Estimates for ideal, clean interfaces

[ML-estimated r2SCAN+rVV10] film of Pm-3n Nb3Au(111) on R-3m Y2C(0001): work of separation per unit area = 2.68 J/m2